Machine-learning estimates, not calculations

With estimated hybrid DFT (HSE06), we obtain for the complex formed by scandium on the zirconium site and iron on the zirconium site in HZO (HfZrO4) (Pc) (chemically ordered alloy) a binding energy (positive if they attract) (Fe_Zr(+1) + Sc_Zr(-1) → Fe_Zr–Sc_Zr(0)) of 0.27 eV.
Calculations on the complex formed by antimony on the strontium site and carbon on the oxygen site in tetragonal strontium titanate with ML-estimated hybrid DFT (HSE06) yield a binding energy (positive if they attract) (C_O(+6) + Sb_Sr(+2) → C_O–Sb_Sr(+8)) of 0.1 eV.